Machine-learning estimates, not calculations

Calculations on trigonal Rb₂PtC₂(101̄0) covered by cubic ZnS(110) with ML-estimated r²SCAN+rVV10 yield a work per unit area to separate the interface into two free surfaces of 0.38 J/m².

With ML-estimated r²SCAN+rVV10, we obtain for P6/mmm ThIr5(11-21) on P2/c MgWO4(11-1) (remark: this method failed a lab check: work of separation) a work per unit area to separate the interface into two free surfaces of 1.35 J/m².

With ML-estimated r²SCAN+rVV10, we obtain for Fm-3m Co2FeAl(100) on P63mc CdS(10-10) (remark: this method failed a lab check: work of separation) a work per unit area to separate the interface into two free surfaces of 1.75 J/m².

Calculations on rhombohedral Ti₂O₃(011̄2) covered by cubic ScPt₃(111) with ML-estimated r²SCAN+rVV10 yield a work per unit area to separate the interface into two free surfaces of 2.75 J/m².

With ML-estimated r²SCAN+rVV10, we obtain for hexagonal GaN(101̄0) covered by rhombohedral LaAlO₃(0001) a work per unit area to separate the interface into two free surfaces of 1.5 J/m².

With ML-estimated r²SCAN+rVV10, we obtain for TaN(101̄0) (P6̄m2) covered by hexagonal NiAs(101̄1) a work per unit area to separate the interface into two free surfaces of 1.59 J/m².

With ML-estimated r²SCAN+rVV10, we obtain for cubic LuS(100) covered by orthorhombic FeAl₆(001) a work per unit area to separate the interface into two free surfaces of 1.57 J/m².

Calculations on Fm-3m Co(111) on I4/mmm TiAl3(101) with ML-estimated r²SCAN+rVV10 yield a work per unit area to separate the interface into two free surfaces of 3.62 J/m².

Calculations on tetragonal ZrAl₃(101) covered by hexagonal TaB₂(0001) with ML-estimated r²SCAN+rVV10 yield a work per unit area to separate the interface into two free surfaces of 4.13 J/m².

Calculations on olivine-type BeAl₂O₄(010) covered by cubic KCl(110) with ML-estimated r²SCAN+rVV10 yield a work per unit area to separate the interface into two free surfaces of 0.48 J/m².

Calculations on cubic ScF₃(110) covered by cubic SiGe(110) with ML-estimated r²SCAN+rVV10 yield a work per unit area to separate the interface into two free surfaces of 0.99 J/m².

With ML-estimated r²SCAN+rVV10, we obtain for cubic HfRu(110) covered by orthorhombic BaPd(010) a work per unit area to separate the interface into two free surfaces of 1.94 J/m².

With ML-estimated r²SCAN+rVV10, we obtain for orthorhombic CaAg(001) covered by orthorhombic CrB(010) a work per unit area to separate the interface into two free surfaces of 2.19 J/m².

Calculations on fcc Cu(110) covered by tetragonal NbP(001) with ML-estimated r²SCAN+rVV10 yield a work per unit area to separate the interface into two free surfaces of 3.8 J/m².

With ML-estimated r²SCAN+rVV10, we obtain for cubic KMgF₃(110) covered by orthorhombic FeB(001) (remark: this method failed a lab check: work of separation) a work per unit area to separate the interface into two free surfaces of 0.64 J/m².

Calculations on trigonal CaMg₂As₂(101̄1) covered by MAX-phase V₂GaC(0001) with ML-estimated r²SCAN+rVV10 (remark: this method failed a lab check: work of separation) yield a work per unit area to separate the interface into two free surfaces of 2 J/m².

With ML-estimated r²SCAN+rVV10, we obtain for CsCl-type YbIn(110) covered by cubic Nb₃Sn(110) a work per unit area to separate the interface into two free surfaces of 2.96 J/m².

With ML-estimated r²SCAN+rVV10, we obtain for cubic ScPdSb(100) covered by zinc-blende ZnTe(100) a work per unit area to separate the interface into two free surfaces of 1.25 J/m².

With ML-estimated r²SCAN+rVV10, we obtain for hexagonal YCu₅(101̄0) covered by fluorite-type PtIn₂(111) a work per unit area to separate the interface into two free surfaces of 2.22 J/m².

With ML-estimated r²SCAN+rVV10, we obtain for tetragonal Zr₅Te₄(110) covered by cubic ZrRh₃(100) a work per unit area to separate the interface into two free surfaces of 2.62 J/m².

With ML-estimated r²SCAN+rVV10, we obtain for TiSi₂(001) (Cmcm) covered by CsCl-type YbIn(110) a work per unit area to separate the interface into two free surfaces of 1.94 J/m².

Calculations on tetragonal SnO₂(110) covered by tetragonal Na₂HgO₂(001) with ML-estimated r²SCAN+rVV10 yield a work per unit area to separate the interface into two free surfaces of 0.64 J/m².

Calculations on cubic LuRh₂(111) covered by TaN(101̄0) (P6̄2m) with ML-estimated r²SCAN+rVV10 yield a work per unit area to separate the interface into two free surfaces of 4.19 J/m².

Calculations on Pm-3m ThRh3(100) on Pmmn Cu3Sn(001) with ML-estimated r²SCAN+rVV10 yield a work per unit area to separate the interface into two free surfaces of 3.56 J/m².

Calculations on bcc W(100) covered by cubic Ir(111) with ML-estimated r²SCAN+rVV10 yield a work per unit area to separate the interface into two free surfaces of 6.19 J/m².

With ML-estimated r²SCAN+rVV10, we obtain for bcc Li(110) covered by cubic Ca(100) a work per unit area to separate the interface into two free surfaces of 0.91 J/m².

With ML-estimated r²SCAN+rVV10, we obtain for P4/mbm Hf3Si2(111) on Pnma NiSi(111) a work per unit area to separate the interface into two free surfaces of 3.72 J/m².

With ML-estimated r²SCAN+rVV10, we obtain for fluorite CaF₂(111) covered by orthorhombic SrCaSi(100) a work per unit area to separate the interface into two free surfaces of 0.43 J/m².

With ML-estimated r²SCAN+rVV10, we obtain for P63mc MoN(10-10) on P-6m2 WN(10-12) a work per unit area to separate the interface into two free surfaces of 4.58 J/m².

Calculations on cubic C(111) covered by trigonal MgBe₂N₂(0001) with ML-estimated r²SCAN+rVV10 yield a work per unit area to separate the interface into two free surfaces of 2.76 J/m².

With ML-estimated r²SCAN+rVV10, we obtain for cubic Pd₁₃Te₃(100) covered by cubic YPo(100) a work per unit area to separate the interface into two free surfaces of 2.52 J/m².

Calculations on fluorite-type NiSi₂(110) covered by CsCl-type PrCd(110) with ML-estimated r²SCAN+rVV10 yield a work per unit area to separate the interface into two free surfaces of 2.73 J/m².